Output of a DFT surrogate for possibly hypothetical materials.

* Ba9Ca3Pb4N4 (Pm), (001) surface: ML-r²SCAN E_vac − EF 2.08 eV
* P6_3/mmc Ti(10-10) deposited on Cmc2_1 Si2N2O(100): ML-r2SCAN+rVV10 with HSE06 band edges (remark: this method failed a lab check) Ec − EF at the interface 3.19 eV
* I4_1/amd CaCrO4(100) with a Fm-3m ZrO2(111) overlayer: ML-r2SCAN+rVV10 with HSE06 band edges valence-band offset (ZrO2 minus CaCrO4) 0.83 eV
* Cu3As (P63/mmc): ML-PBEsol bulk modulus B 138 GPa
* LaZr3N2 (P63/mmc), neutral N vacancy, N-rich: ML-r²SCAN defect formation enthalpy ΔHf 3.95 eV
* hexagonal ZnCuNi2Pd12 (P6_3/mmc): ML-r²SCAN plasma energy 4.50 eV
* 1L SnO supported on Ti3C2Cl2: ML-r2SCAN+rVV10 work of separation without relaxation 0.19 J/m²
* rhombohedral LiPb2InH6 (R3): ML-r2SCAN+rVV10 hole effective mass mp* 0.45 m₀